Estimates, from a fitted model

Columns: ML-estimated room-temperature thermal conductivity [W/m·K]; ML-estimated shear modulus G [GPa]; ML-estimated volume per atom [Å³]; ML-estimated formation enthalpy [eV/atom]
Co4 Si3 = 17.3 100 11.49 -0.44
I5 Pb2 Rb1 = 0.334 7.0 40.7 -0.86
ScSbRh = 8.9 54 18.68 -1.03
Ge2 O7 Sc2 = 7.2 66 12.13 -2.87
Mn0.45P2O2.55 (P21/c) = 3.75 23 15.26 -1.86
LaCo4Sb12 = 3.67 60 22.6 -0.28
Ag5 Rb1 Te3 = 0.193 11 26.7 -0.34
Fe1 Nb1 Sn1 = 8.0 66 17.98 -0.15
Ni1 P2 S5 = 5.5 17 20.0 -0.41
C1 Ir1 O3 = 13.3 57 10.74 -1.00
Rb2 Te2 Zn1 = 0.89 8 38.5 -1.01
Al0.999Ga0.001 = 269 28 16.58 -0.05
Br2 Cs2 Hg1 N2 O12 = 0.68 9 17.11 -0.56
Sr1.78Dy2.22Si3 = 3.72 44 25.7 -0.71
YVO3Se (I41/amd) = 3.72 36 15.91 -2.72
Ag2 Pd3 S2 (R-3m, #166) = 4.90 23 16.79 -0.22
NaIn0.2Bi0.8Te2 = 0.460 14 32.0 -0.55
Ba6Y4Al6O21 = 1.85 55 14.91 -3.53
Al3 Cl6 O6 Rb1 Se2 = 1.25 11 21.5 -1.92
Zr3Cd3TeO12 = 2.00 67 12.47 -2.51
Sm3Tl3BiAgSe8 = 0.422 23 27.8 -1.16
Al1 Bi1 I6 = 0.416 6.1 41.8 -0.59
Ir0.48Sn0.52O2 = 24.4 90 11.37 -1.39